Compound, Space group, Case, Theory, Result
Ga, P63/mmc, dilute La solute, ML-r2SCAN, heat of solution from its element -0.63 eV
InPd2Sc2, "P4/mbm, tetragonal", (201) face, ML-RPBE, adsorption energy of CH3 by RPBE 0.60 eV